Estimates, from a fitted model

For each compound: ML-estimated formation enthalpy [eV/atom]; ML-estimated modulus of compression [GPa]; ML-estimated total thermal conductivity [W/(m K)]; ML-estimated volume per atom [Å³]; ML-estimated Debye temperature θ_D [K]
HfDy: -0.07, 62, 16, 26.8, 195
Co2AuB9: -0.10, 219, 23, 8.19, 633
RbSe: -1.1, 16.3, 0.8, 39.7, 150
ZnKP3O9: -2.4, 36.1, 1.7, 14.37, 387
Ca3NaSbTe3O11: -2.1, 51, 1.1, 15.51, 320
Na3SmBr3Cl3: -2.2, 18.5, 0.72, 28.5, 186
YCo3Br9: -1.1, 15.4, 1.0, 28.1, 146
PrAsSe4: -1.0, 38.8, 1.2, 26.9, 201
ZrBr4: -1.6, 10.6, 0.9, 33.3, 127
Co4Ce3Ge13: -0.49, 102, 9, 17.71, 323
SnNaI3 (Pnma): -0.9, 14.9, 0.35, 38.3, 121
Li0.2Rb0.8O1.87: -1.0, 22.7, 0.9, 18.56, 200
Y2Se4O11: -1.9, 33.5, 1.9, 15.06, 269
PdEuF4: -2.9, 70, 2.4, 15.00, 260
TaHoSr2O6: -3.5, 147, 2.6, 14.06, 428
Cs4Ca3Cd2Br14: -2.0, 18.7, 0.45, 35.6, 147
Sn3Fe17VAl: -0.05, 136, 8, 13.15, 360
Bi2Sr (Cmcm): -0.67, 40.0, 11, 33.5, 149
V2S3: -1.1, 88, 3.1, 16.32, 412
CrMgS4: -0.9, 54, 2.6, 19.66, 362
OBr: -0.07, 8.9, 2.2, 22.1, 139
AuAl: -0.41, 124, 51, 16.86, 252
ReRb2Br6: -1.2, 14.8, 0.65, 32.5, 124
RuSe3Sn: -0.44, 47.7, 2.7, 22.4, 210